Surrogate-model predictions

rutile tin dioxide, complex formed by a N substitutional on O and a Ti substitutional on Sn by ML-estimated HSE06 -> binding energy of the complex (neutral pair from neutral constituents, energy released on pairing) -0.06 eV
cubic boron arsenide, complex formed by the B vacancy and a F interstitial by surrogate HSE06 -> binding energy of the complex ((V_B-Fᵢ)′ formed from V_B× + Fᵢ′, energy released on pairing) 1.84 eV
zinc blende indium phosphide, complex formed by a C substitutional on P and a C interstitial by surrogate HSE06 -> binding energy of the complex ((C_P-Cᵢ)• formed from C_P′ + Cᵢ••, energy released on pairing) 2.29 eV
C in Fd-3m, Si on C's site next to Zn on C's site by estimated HSE06 -> binding energy of the complex ((Si_C-Zn_C)′ formed from Si_C× + Zn_C′, energy released on pairing) -0.3 eV